| Crystal | Space group | Case | Functional | Remark | Result |
|---|---|---|---|---|---|
| Cr₂AlC (101̄0)/TiO₂ (100) [P4₂/mnm] stack | - | - | ML-r2SCAN+rVV10 | this method failed a lab check | work of separation W_sep 0.98 J/m^2 |
| 61.6SiO₂·16.3Sc₂O₃·22.1MgO glass | - | - | ML-r2SCAN | a learned potential made the glass | estimated electronic gap counting tail states 4.31 eV |
| Fe(110) on Ta-ended TaN(10−12) (tungsten carbide structure) | - | - | ML-r2SCAN+rVV10 | this method failed a lab check | work of separation W_sep 4.27 J/m^2 |
| Hf₃Pd₃In₂ | Cmcm | - | ML-r2SCAN | - | ω_p 2.94 eV |
| amorphous Si81Mo19 oxynitride with 10% N | - | - | ML-r2SCAN+rVV10 | a learned potential made the glass | Young modulus 75 GPa |
| Nb₅Au | Cmmm | (010) face | ML-r2SCAN | - | surface energy per unit area 2.18 J/m^2 |
| K₅MnHfNbO₅F₆ | P4/nmm | - | ML-PBEsol+U | without LO-TO splitting | highest optical phonon frequency at Γ 782 1/cm |
| AuAl2 on Si(001) | - | - | ML-r2SCAN | - | γ_int 1.09 J/m^2 |
| Na₂Gd₂Al₂Te₇ | P2₁/c | - | ML-r2SCAN+rVV10 | - | K_0 28.4 GPa |
| Fm-3m Cu(110) on Pm-3m RbAu(110) | - | - | ML-r2SCAN+rVV10 with HSE06 band edges | this method failed a lab check | φ_Bn -0.15 eV |
| Ba₂MnP₂O₇I | P4bm | - | ML-HSE06 | - | shear elastic modulus 30.3 GPa |
| Rh5GaAs | P4/mmm | (001) surface | an ML model of the study of adsorption in HSE06 (starting from r2SCAN+rVV10's structures) | - | HSE06 adsorption energy of CO -2.03 eV |
| Sc3TaGa3TeO14 | C2/m | - | ML-r2SCAN | - | shear elastic modulus 87 GPa |
| LiInSnP₂S | Pca2₁ | - | ML-r2SCAN | - | K_0 44.8 GPa |
| BaU2Co2Ni2As2O16 | P-1 | - | ML-r2SCAN+U | - | average electron effective mass 21.6 m_0 |
| La₃Ru₂B₂C₃ | R3m | - | ML-r2SCAN | - | K_0 140 GPa |